Within ML-G0W0 with spin-orbit coupling, Cs14H3O3Rb28S21Y [P222, No. 16] is found to have a predicted band-gap energy of 3.63 eV.
Within ML-HSE, Ca2F3H2N [Cmcm, No. 63] is found to have a predicted band-gap energy of 5.41 eV.
Within ML-HSE, LaNiP3SbV [I-4m2, No. 119] is found to have a predicted band-gap energy of 0.00 eV.
Within ML-HSE, CaLuTa3SeO10 [P21/m] is found to have a predicted band-gap energy of 1.87 eV.
Within ML-HSE, BHMg2O4 [C2/m, No. 12] is found to have a predicted band-gap energy of 6.32 eV.
Within ML-HSE, Cs4Li9Mg2CrH20 [C2/c] is found to have a predicted band-gap energy of 4.10 eV.
Within ML-HSE, GaHf5S8 [C2/m, No. 12] is found to have a predicted band-gap energy of 0.00 eV.
Ba2Co3GeO12W [P21/c, No. 14] was studied in ML-HSE, where its predicted band-gap energy equals 1.99 eV.
Zr5CAl4 [I4/m] was studied in ML-HSE, where its predicted band-gap energy equals 0.00 eV.
Hf6O24Pd3SiTh2 [Fdd2, No. 43] was studied in ML-G0W0 with spin-orbit coupling, where its predicted band-gap energy equals 3.21 eV.
C16H12N4O22Rb2U [P-1, No. 2] was studied in ML-HSE, where its predicted band-gap energy equals 3.58 eV.
Within ML-DD-r2SCANH, GaGeNa2NbO7 [P63, No. 173] is found to have a predicted band-gap energy of 6.40 eV.
Within ML-DD-r2SCANH with spin-orbit coupling, BaHo2O5Pd [Fddd, No. 70] (remark: 4f levels left out) is found to have a predicted band-gap energy of 4.23 eV.
Cd2InKS4 [I-42m, No. 121] was studied in ML-HSE, where its predicted band-gap energy equals 2.45 eV.
Within ML-QSGW, OSnSr3 [P63/mmc, No. 194] is found to have a predicted band-gap energy of 1.19 eV.
Within ML-G0W0 with spin-orbit coupling, Al2Ge3O12Zn3 [Ia-3d, No. 230] is found to have a predicted band-gap energy of 5.69 eV.
Cd3Al2F12 [Ia-3d] was studied in ML-HSE, where its predicted band-gap energy equals 6.56 eV.
Ba2Ga2O7Si [P21, No. 4] was studied in ML-HSE, where its predicted band-gap energy equals 5.28 eV.
As3HfP21Ru16Ti7 [P31m, No. 157] was studied in ML-HSE, where its predicted band-gap energy equals 0.00 eV.
As3B18N5P10 [Cmcm, No. 63] was studied in ML-HSE, where its predicted band-gap energy equals 1.38 eV.
Within ML-HSE, LaNaO3Pd [C2/m, No. 12] is found to have a predicted band-gap energy of 2.03 eV.
Within ML-GW (G₀W₀@r2SCAN), Ba2HLuO5Zr [Pmma, No. 51] is found to have a predicted band-gap energy of 5.10 eV.
EuMnO6Sr2 [Fm-3m, No. 225] was studied in ML-HSE, where its predicted band-gap energy equals 0.58 eV.
Within ML-HSE, LuO8Rb3V2 [P21/m, No. 11] is found to have a predicted band-gap energy of 5.09 eV.
Ca4CrO19Pt3Sm6 [P-1, No. 2] was studied in ML-GW (G₀W₀@r2SCAN) (remark: 4f levels left out), where its predicted band-gap energy equals 2.03 eV.
Within ML-HSE, Ba2Au4S9O30 [P21] is found to have a predicted band-gap energy of 3.09 eV.
Within ML-HSE, C6H2O2Br4·3H2O [P-1] is found to have a predicted band-gap energy of 4.43 eV.
Within ML-HSE, C13H14AgIN2O4S2 [P-1, No. 2] is found to have a predicted band-gap energy of 3.41 eV.
Within ML-HSE, K2PtSSe [Imm2, No. 44] is found to have a predicted band-gap energy of 2.19 eV.
As2Au6Cl6F3Ni3 [R-3c, No. 167] was studied in ML-HSE, where its predicted band-gap energy equals 0.00 eV.
CHf3S3 [R3m, No. 160] was studied in ML-HSE, where its predicted band-gap energy equals 0.00 eV.
Within ML-HSE, Br11CsH2MoScTi [P-1, No. 2] is found to have a predicted band-gap energy of 2.43 eV.